Surrogate-model predictions

1. cubic BN(100) covered by HfO2(001) (Pbca): ML-estimated r2SCAN+rVV10 W_sep 4.49 J m-2